Estimates, from a fitted model

compound | ML-estimated lattice constant c [angstroms]
Tb<sub>0.5</sub>Nd<sub>0.5</sub>Sc<sub>0.95</sub>Sb (I4/mmm), 12.51
LaCo<sub>3</sub>C<sub>9</sub>O<sub>9</sub> (P6<sub>3</sub>mc), 9.54
As<sub>7</sub>C<sub>4</sub>Ca<sub>8</sub>Cl<sub>9</sub> (P3m1), 9.17
DySi2Co3 (P6/mmm), 4.231
potassium aluminum molybdate (P-3c1), 8.40
Na<sub>2</sub>EuGeS<sub>4</sub> (I-42m), 8.00
Ba5Ni4O12 (P3c1), 11.30
Cr<sub>2</sub>Ge<sub>0.5</sub>N<sub>0.5</sub>C (P6<sub>3</sub>/mmc), 14.27
Ce<sub>2</sub>MgS<sub>2</sub>O<sub>2</sub> (P4<sub>2</sub>/nmc), 11.26
BiFe<sub>0.85</sub>Ni<sub>0.15</sub>O<sub>3</sub> (R3c), 12.10
Gd1.9Tb8.1RuAl3 (P63/mmc), 8.87
Sr3TiFe0.95Co0.05O6.76 (I4/mmm), 20.05
Te<sub>2</sub>RhIr<sub>5</sub>P<sub>2</sub> (P4/mbm), 5.68
AlZr<sub>0.92</sub>Cu<sub>0.08</sub> (P4/mmm), 9.34
Hf2AuS (P63/mmc), 11.65
Gd3InFeS7 (P63), 6.13